Please note that all values here are machine-learned estimates of the indicated method's results, not actual calculations or measurements. Some random noise has been added.

Modelling the nearest-neighbour pair of substitutional Pd on the Ga site and interstitial W in β-Ga2O3 with surrogate HSE06, one finds that the pair stabilization energy (energy saved by combining two neutral defects into a neutral complex) is about 4.21 eV.
In the surrogate r2SCAN description of the Lu3Si5/Si(111) heterointerface hosting an interstitial Ni atom (remark: an idealized interface), the minimum segregation energy (interface minus semiconductor interior, at the most favourable site) is -1.5 eV.
The surrogate HSE06 sequential binding energy (energy with which the preformed neutral cluster holds one further neutral interstitial) for a single MgV defect in germanium with one S atom in an interstitial position attached is 3.0 eV.
The surrogate r2SCAN+rVV10 work of separation (relaxed, with the impurity staying on whichever surface gives the lower energy) for an overlayer of Bi(0001) on fluorite-type NiSi2(110) with Cl impurities at 1.2e15 cm⁻² at the buried interface (remark: this method has passed no lab check, and failed one on pairs that react) is about 0.73 J/m2.
Density functional theory with surrogate HSE06 puts the pairing energy (isolated neutral defects minus neutral pair, positive if bound) for a defect pair in InP (F-43m) with a single C interstitial next to the Zr_i defect at 2.22 eV.
Going by surrogate r2SCAN, the interfacial segregation energy for the Al interstitial at the interface that SiGe(001) forms with Gd (hcp) (remark: an idealized interface) should be -2.9 eV.
Entry for a defect pair in SiGe with substitutional Ta on the Si site next to S on the Si sublattice: surrogate HSE06 association energy (energy released on pairing, with all species neutral) = 1.1 eV.
